Learned estimates of DFT results for materials that may not exist (not simulated directly).

1. ordered Ga0.75In0.25N (space group Cmcm, orthorhombic), carriers: holes: ML-HSE06 with spin-orbit coupling where it matters, averaged at 300 K, over all directions average hole effective mass (HSE06) 1.08 mₑ